Machine-learning estimates, not calculations

Crystal & Method & Remark & Result \\
\hline
Cu$_{2}$ZnSnS$_{4}$(100) [I-4]/BaSb$_{2}$O$_{6}$(10-12) [P-31m] interface & ML-predicted r²SCAN+rVV10 & - & interface separation energy 1.09 J m⁻² \\
Fm-3m Co(111) on Pnma IrSi(011) & ML-predicted r²SCAN+rVV10 & - & interface separation energy 3.58 J m⁻² \\
ZnS(111)B [F-43m]/MgCl$_{2}$(0001) [P-3m1] interface & ML-predicted r²SCAN+rVV10 & - & interface separation energy 0.21 J m⁻² \\
ScSb(100) [Fm-3m]/BaCu$_{2}$O$_{2}$(112) [I4$_{1}$/amd] interface & ML-predicted r²SCAN+rVV10 & this method failed a lab check: work of separation & interface separation energy 1.5 J m⁻² \\
RuAl(110) deposited on Co-terminated FeSi-structured CoSi(111) & ML-predicted r²SCAN+rVV10 & this method has passed no lab check, and failed one on pairs that react & work of interfacial separation per unit area 3.78 J m⁻² \\
TaN(10-10) [P-62m]/YPt$_{3}$(111) [Pm-3m] interface & ML-predicted r²SCAN+rVV10 & - & interface separation energy 4.64 J m⁻² \\
Y$_{2}$C(10-14) [R-3m]/FeRh(111) [Pm-3m] interface & ML-predicted r²SCAN+rVV10 & - & interface separation energy 3.14 J m⁻² \\
MoO$_{2}$(010) [P2$_{1}$/c]/ThNi$_{2}$(0001) [P6/mmm] interface & ML-predicted r²SCAN+rVV10 & - & interface separation energy 2.81 J m⁻² \\